compound & symmetry & theory & Debye temp. (from avg. phonon frequency) [K] \\
\hline
NbSI & R3m & ML-r²SCAN+rVV10 & 375 \\
In₂MnCrO₆ (indium manganese chromium oxide) & P2₁/c & ML-r²SCAN+U & 682 \\
AsOF₃ (arsenic oxytrifluoride) & Im3̄ & ML-r²SCAN+rVV10 & 730 \\
InZr3N5 & Cmcm & ML-r²SCAN+rVV10 & 675 \\
Na2Ir2Al2O7 & R3m & ML-r2SCAN & 772 \\
ErCu₃N₈Se₂Br & Pc & ML-r2SCAN & 759 \\
Sr₃As₂S₆ & C2/c & ML-r²SCAN+rVV10 & 342 \\
CuCa₂V₂O₈ (copper calcium vanadium oxide) & P2₁/c & ML-r2SCAN & 721 \\